Estimated by a model fitted to DFT

| Formula | Functional | Remark | Interfacial work of separation [J/m²] |
|---|---|---|---|
| PdTe₂ (0001) (P3̄m1)/ScAl₃ (100) (Pm3̄m) | ML-predicted r²SCAN+rVV10 | - | 1.5 |
| Pa (101) (I4/mmm)/Te (101̄0) (P3₁21) | ML-predicted r²SCAN+rVV10 | this method failed a lab check: work of separation | 3.1 |
| C2/c YNbO4(22-1) on Pmn21 Ag3AsS4(010) | ML-predicted r²SCAN+rVV10 | - | 0.7 |
| Pt (111) (Fm3̄m)/MnF₂ (100) (P4₂/mnm) | ML-predicted r²SCAN+rVV10 | this method failed a lab check: work of separation | 0.6 |
| CuS₂ (100) (Pa3̄)/W (110) (Im3̄m) | ML-predicted r²SCAN+rVV10 | - | 3.4 |
| PdTe (101̄1) (P6₃/mmc)/TiSe₂ (0001) (P3̄m1) | ML-predicted r²SCAN+rVV10 | - | 0.5 |
| Fe (100) (Im3̄m)/Cu₂CdSnTe₄ (001) (I4̄2m) | ML-predicted r²SCAN+rVV10 | this method failed a lab check: work of separation | 2 |
| ZnS (110) (F4̄3m)/Sr₃Ti₂O₇ (001) (I4/mmm) | ML-predicted r²SCAN+rVV10 | - | 0.5 |
| RbLuS₂ (101̄4) (R3̄m)/KBiS₂ (101̄4) (R3̄m) | ML-predicted r²SCAN+rVV10 | - | 0.9 |
| Ag(111) on SiC(10−10) (4H structure) | ML-predicted r²SCAN+rVV10 | this method failed its lab check | 2.1 |
| Im-3m Nb(110) on Pm-3m UO3(100) | ML-predicted r²SCAN+rVV10 | this method failed a lab check: work of separation | 2.9 |
| Pbcn FeAl3Si2(100) on Fm-3m NdSe(100) | ML-predicted r²SCAN+rVV10 | - | 1.4 |
| Fm-3m BaSe(100) on R-3m BaSiF6(11-20) | ML-predicted r²SCAN+rVV10 | - | 0.3 |
| YScO₃ (110) (Pnma)/AgScO₂ (0001) (R3̄m) | ML-predicted r²SCAN+rVV10 | - | 1.6 |
| Pt₂Si (101) (I4/mmm)/NbSe₃ (001) (P2₁/m) | ML-predicted r²SCAN+rVV10 | - | 1.1 |
| PdCu₃ (100) (Pm3̄m)/Gd₃GaO₆ (110) (Cmc2₁) | ML-predicted r²SCAN+rVV10 | this method failed a lab check: work of separation | 1.1 |
| FeSe₂ (101) (Pnnm)/MgO (100) (Fm3̄m) | ML-predicted r²SCAN+rVV10 | - | 0.4 |
| Pr₂O₂Te (103) (I4/mmm)/BaTe₃ (100) (P4̄2₁m) | ML-predicted r²SCAN+rVV10 | - | 0.6 |
| Mg (101̄0) (P6₃/mmc)/PdCoO₂ (011̄5) (R3̄m) | ML-predicted r²SCAN+rVV10 | - | 3 |
| PrOCl (001) (P4/nmm)/BeO₂H₂ (001) (P2₁2₁2₁) | ML-predicted r²SCAN+rVV10 | - | 0.4 |
| GdScO₃ (100) (Pnma)/KTaO₃ (110) (Pm3̄m) | ML-predicted r²SCAN+rVV10 | - | 2.9 |
| Tc (101̄1) (P6₃/mmc)/AgCoO₂ (0001) (P6₃/mmc) | ML-predicted r²SCAN+rVV10 | this method failed a lab check: work of separation | 3 |
| SrGa₄ (101) (I4/mmm)/YZn (110) (Pm3̄m) | ML-predicted r²SCAN+rVV10 | - | 2.4 |
| ZnSiO₃ (100) (C2/c)/SrGeTeO₆ (0001) (P312) | ML-predicted r²SCAN+rVV10 | - | 1.9 |